According to ML-HSE06, AgTaCl6 in Pmn21 has a predicted bandgap of 2.98 eV.
At the ML-r²SCAN level, Se3Zn2Ga3 in Cmcm, orthorhombic shows a Drude plasma energy ħΩ_p of 2.89 eV.
At the ML-r²SCAN level, the (121) surface plane of tantalum aluminum nitride Ta2Al10N11 in I4/m, tetragonal shows a specific surface energy of 1.68 J/m².
At the ML-HSE06 level, AlBe2Sr2Rb4H15 in P1, triclinic shows a predicted bandgap of 4.32 eV.